Calculated results with some random noise added

- α-quartz silica, Arᵢ diffusion, q=0: approximate r2SCAN meta-GGA migration barrier (along [0 0 1]) 0.28 eV
- rhombohedral yttrium oxyfluoride, vacancy-assisted diffusion of substitutional boron on yttrium sites, q=-3: approximate r2SCAN meta-GGA (remark: The lowest form's or the saddle's largest moves, in the smaller cell and then in HSE06, add up to over 0.8 Å, so HSE06's value is less sure) migration barrier (within the (0 0 1) plane) 3.02 eV
- zinc-blende ZnSe, Moᵢ diffusion, q=+3, unpaired electrons: 3: approximate HSE06 hybrid DFT migration barrier (in all three dimensions) 1.52 eV
- monoclinic zirconia, Auᵢ diffusion, q=+3: approximate r2SCAN meta-GGA migration barrier (within the (1 0 0) plane) 3.78 eV